Surrogate-model predictions

tetragonal Na₂HgO₂(110)/cubic CuI(110) | surrogate r²SCAN+rVV10 | work of separation: 0.33 J/m²
NaCl-type LuN(100)/trirutile Bi₂MgO₆(100) | surrogate r²SCAN+rVV10 | work of separation: 2.15 J/m²
cubic Cu₃Au(111)/hexagonal ScB₂(0001) | surrogate r²SCAN+rVV10 | work of separation: 3.89 J/m²
trigonal Ag₂F(101̄0)/β-Ta₂N(112̄1̄) | surrogate r²SCAN+rVV10 | work of separation: 2.59 J/m²
Pm-3n W(110) on P4/mbm V3B2(110) | surrogate r²SCAN+rVV10 | work of separation: 5.83 J/m²
hexagonal Pt₂Ge(101̄0)/tetragonal HfO₂(100) | surrogate r²SCAN+rVV10 (remark: this method failed a lab check: work of separation) | work of separation: 1.18 J/m²
wurtz-stannite Cu₂CdSiSe₄(010)/wurtz-stannite Cu₂HgSiSe₄(010) | surrogate r²SCAN+rVV10 | work of separation: 0.51 J/m²
Os(0001)/LiTaO₃(101̄0) (lithium niobate type) | surrogate r²SCAN+rVV10 (remark: this method failed a lab check: a work of adhesion's change between two substrates) | work of separation: 1.41 J/m²
rhombohedral LiPb(101̄1)/monoclinic HfO₂(101̄) | surrogate r²SCAN+rVV10 (remark: this method failed a lab check: work of separation) | work of separation: 1.47 J/m²
orthorhombic Sr₂PdO₃(101)/cubic Si(111) | surrogate r²SCAN+rVV10 | work of separation: 0.97 J/m²
CoAl(110)/Ti₂N(111) (anti-rutile type) | surrogate r²SCAN+rVV10 (remark: this method has passed no lab check, and failed one on pairs that react) | work of separation: 3.11 J/m²
Fm-3m ThP(100) on I4/mmm XeF2(101) | surrogate r²SCAN+rVV10 (remark: this method failed a lab check: work of separation) | work of separation: 4.19 J/m²
cubic Pd₁₃Te₃(100)/cubic TiC(100) | surrogate r²SCAN+rVV10 | work of separation: 2.32 J/m²
cubic CoAl(110)/cubic LaH₂(111) | surrogate r²SCAN+rVV10 | work of separation: 2.11 J/m²
tetragonal TiGa₃(112)/hexagonal CrSi₂(101̄0) | surrogate r²SCAN+rVV10 (remark: this method failed a lab check: work of separation) | work of separation: 3.02 J/m²
cubic MgAu(110)/cubic GaP(110) | surrogate r²SCAN+rVV10 (remark: this method failed a lab check: work of separation) | work of separation: 1.18 J/m²
B2 YAg(100)/hexagonal Ru₇B₃(101̄0) | surrogate r²SCAN+rVV10 | work of separation: 4.6 J/m²
P4/mbm Hf3Si2(100) on P63/mmc Tm(0001) | surrogate r²SCAN+rVV10 | work of separation: 3.04 J/m²
fcc Pt(100)/orthorhombic PtO₂(010) | surrogate r²SCAN+rVV10 (remark: this method failed a lab check: work of separation) | work of separation: 2.62 J/m²
cubic Ag₂O(100)/tetragonal PrOBr(001) | surrogate r²SCAN+rVV10 | work of separation: 0.57 J/m²
hexagonal Ti₂AlC(0001)/γ′-Cu₃Al(021) | surrogate r²SCAN+rVV10 | work of separation: 4.06 J/m²
cubic PtSn₂(110)/bcc V(110) | surrogate r²SCAN+rVV10 | work of separation: 3.1 J/m²
Zn(0001) on SiO2(0001) (quartz structure) | surrogate r²SCAN+rVV10 (remark: this method failed a lab check: a work of adhesion's change between two substrates) | work of separation: 0.21 J/m²
rhombohedral InF₃(0001)/hexagonal AgCoO₂(0001) | surrogate r²SCAN+rVV10 | work of separation: 1 J/m²
orthorhombic TiGe₂(001)/orthorhombic GeS(100) | surrogate r²SCAN+rVV10 (remark: this method failed a lab check: work of separation) | work of separation: 0.76 J/m²
P6/mmm Li3N(11-20) on P21/c ZrO2(111) | surrogate r²SCAN+rVV10 | work of separation: 2.21 J/m²
hexagonal Ru(101̄0)/orthorhombic PdSi(011) | surrogate r²SCAN+rVV10 | work of separation: 3.87 J/m²
hexagonal TaB₂(101̄1)/orthorhombic Cu₂GeTe₃(010) | surrogate r²SCAN+rVV10 | work of separation: 1.36 J/m²
Pt(111)/Ni₂Si(101) (Co2Si type) | surrogate r²SCAN+rVV10 (remark: this method has passed no lab check, and failed one on pairs that react) | work of separation: 4.2 J/m²
Pm-3m NbRh3(100) on Pm-3n Nb3Te(100) | surrogate r²SCAN+rVV10 | work of separation: 4.58 J/m²
Al(001)/SrHfO₃(001) (orthorhombic perovskite type) | surrogate r²SCAN+rVV10 (remark: this method failed a lab check: a work of adhesion's change between two substrates) | work of separation: 1.35 J/m²
cubic NaF(100)/trigonal SnS₂(0001) | surrogate r²SCAN+rVV10 | work of separation: 0.26 J/m²